Crystal & Method & Remark & Result \\
\hline
amorphous Mg35Al33Sb32 oxide & ML-r2SCAN meta-GGA & a learned potential made the glass & estimated energy gap including band tails 3.14 eV \\
amorphous 91.9SiO2-7.1MgO-1Ta2O5 (mol%) & ML-HSE06 hybrid DFT & a learned potential made the glass & estimated energy gap including band tails 5.80 eV \\
amorphous As28Sb8Te44Se20 & ML-r2SCAN+D3 & a learned potential made the glass & estimated band gap (tail states excluded) 1.11 eV \\
amorphous gallium-silicon-sulfur (10 at.% Ga, 13 at.% Si and 77 at.% S) & ML-r2SCAN+D3 & a learned potential made the glass & estimated band gap (tail states excluded) 2.11 eV \\
amorphous germanium-silicon-selenium-sulfur (15 at.% Ge, 51 at.% Si, 20 at.% Se and 14 at.% S) & ML-HSE06 hybrid DFT & a learned potential made the glass & estimated band gap (tail states excluded) 2.02 eV \\
amorphous As oxynitride with 37% N & ML-HSE06 hybrid DFT & a learned potential made the glass & estimated energy gap including band tails 3.14 eV \\
amorphous Si$_{30.6}$Ta$_{5.8}$O$_{39.4}$N$_{24.2}$ & ML-r2SCAN meta-GGA & a learned potential made the glass & estimated energy gap including band tails 2.35 eV \\
amorphous Si46Ti30Al24 oxide & ML-HSE06 hybrid DFT & a learned potential made the glass & estimated energy gap including band tails 4.42 eV \\